Rough figures, taken from calculations and perturbed at random

According to approximate HSE, Mn on Ga's site next to Si on Ga's site in wurtzite GaN (P63mc) has a binding energy (positive if they attract) (Fermi level at the conduction band's bottom) of 0.64 eV.
At the approximate HSE level, Cl_C-P_Si in 4H-SiC (P6_3mc, hexagonal) shows a binding energy (positive if they attract) (Cl_C(+1) + P_Si(+1) → Cl_C–P_Si(+2)) of 0.93 eV.